Estimates for ideal, clean interfaces

We ran estimated r2SCAN+rVV10 on Fd-3m LuRh2(111) on R-3c Ga2O3(10-11) (remark: this method failed a lab check: work of separation) and found that its ideal work of separation (W_sep) is 3.86 J m⁻².